Estimated by a model fitted to DFT

{"compound": "hexagonal Ti₃AlC₂(0001) deposited on orthorhombic K₂PtS₂(011)", "method": "ML-predicted r2SCAN+rVV10", "remark": "this method failed a lab check: work of separation", "interface separation energy [J/m^2]": 1.58}
{"compound": "orthorhombic V₂B₃(010) deposited on tetragonal TaNi₂(001)", "method": "ML-predicted r2SCAN+rVV10", "interface separation energy [J/m^2]": 5.05}
{"compound": "rhombohedral ZnTiO₃(0001) deposited on rhombohedral LiRhO₂(0001)", "method": "ML-predicted r2SCAN+rVV10", "interface separation energy [J/m^2]": 1.65}
{"compound": "SiC(100) [F-43m] deposited on orthorhombic RbO(001)", "method": "ML-predicted r2SCAN+rVV10", "interface separation energy [J/m^2]": 0.29}
{"compound": "Sr(111) on rock salt-type KBr(001)", "method": "ML-predicted r2SCAN+rVV10", "remark": "this method failed a lab check: a work of adhesion's change between two substrates", "work of interfacial separation per unit area [J/m^2]": 0.22}
{"compound": "tetragonal MgGeP₂(100) deposited on cubic CrN(100)", "method": "ML-predicted r2SCAN+rVV10", "interface separation energy [J/m^2]": 1.01}
{"compound": "cubic NiAl(110) deposited on cubic LaMg(110)", "method": "ML-predicted r2SCAN+rVV10", "interface separation energy [J/m^2]": 2.5}
{"compound": "cubic Rh(110) deposited on TaN(11-20) [P-6m2]", "method": "ML-predicted r2SCAN+rVV10", "interface separation energy [J/m^2]": 4.19}
{"compound": "cubic LaPd₃(100) deposited on cubic CaS(100)", "method": "ML-predicted r2SCAN+rVV10", "remark": "this method failed a lab check: work of separation", "interface separation energy [J/m^2]": 1.43}
{"compound": "orthorhombic TaB(010) deposited on monoclinic In₂Si₂O₇(010)", "method": "ML-predicted r2SCAN+rVV10", "remark": "this method failed a lab check: work of separation", "interface separation energy [J/m^2]": 3.36}
{"compound": "cubic CoGa(110) deposited on hexagonal HfB₂(10-11)", "method": "ML-predicted r2SCAN+rVV10", "interface separation energy [J/m^2]": 3.35}
{"compound": "cubic LiBr(110) deposited on orthorhombic AlGaN₂(100) [wurtzite (11-20)]", "method": "ML-predicted r2SCAN+rVV10", "interface separation energy [J/m^2]": 0.76}